Approximate values: calculated results with some random noise added.

The approximate HSE06 number for the pair binding energy for neutral defects (positive means attraction) of the F_{O}-Va_{O} complex in m-HfO2 is about 0.26 eV.
For reference, the approximate PBE0 charge-state transition level (4+/3+) referenced to the VBM for the C_{O}-Si_{Hf} complex in m-HfO2 is about 3.0 eV.
This section concerns CoSi on a Si(100) substrate, with interfacial Pt (remark: this method failed its lab check), whose p-SBH in approximate r2SCAN with HSE06 band edges is about 0.0 eV.
Going by approximate r2SCAN+rVV10, the interfacial cleavage energy for AgMg(110) on C(0001) (graphite structure) (remark: this method failed its lab check) should be 0.45 J/m^2.
The approximate r²SCAN functional places the migration energy for two-dimensional diffusion in the (1 0 -1) plane for migration of the Ge_{Ti}–Va_{Ti} pair in anatase TiO2 (I41/amd, no. 141, -4 charge state) (remark: The r2SCAN search in 96 sites also met a path whose top is at only about 2.0 eV) at about 2.50 eV.
Checked the approximate r²SCAN ideal work of separation with unrelaxed surfaces for V on amorphous SiO2 (remark: a learned potential made the glass) and got about 2.25 J/m^2.
As for the Ga_{Si}-Sc_{Si} complex in 4H-SiC (P63mc, no. 186), the pair binding energy for neutral defects (positive means attraction) with approximate HSE06 comes out at about 0.0 eV.
